Rough figures, taken from calculations and perturbed at random

crystal  symmetry  case  method  remark  result
corundum (Al2O3)  -  Ge_Al-Hf_Al complex  approximate HSE06  some electrons of Ge_Al–Hf_Al(-4) may be the host's own; Ge_Al–Hf_Al(-4) may not be converged; the host may rearrange around Ge_Al–Hf_Al(-4)  transition level below conduction band (-2/-4) -0.38 eV
CaF2  Fm-3m  O on F's site next to interstitial F  approximate HSE06  O_F–F_i(-2) is lower with its parts further apart  ε(-1/-2) measured down from the conduction band edge 4.67 eV
beta-Si3N4  -  single O interstitial and Mg on the Si sublattice side by side  approximate HSE06  Mg_Si–O_i can rearrange into a lower defect  ε(-1/-2) measured down from the conduction band edge 3.98 eV
diamond cubic Si  -  As atom occupying a Si site beside an As atom occupying a Si site  approximate HSE06  -  transition level below conduction band (+2/+1) 0.69 eV
4H-SiC  -  single B atom replacing Si in the first coordination shell of the C vacancy  approximate HSE06  -  0/-1 level below the conduction band minimum 0.82 eV
m-ZrO2  -  extra, interstitial O atom next to an O atom at an interstitial site  approximate HSE06  O_i–O_i(0) is lower with its parts further apart  distance of the +1/0 level below the conduction band 3.44 eV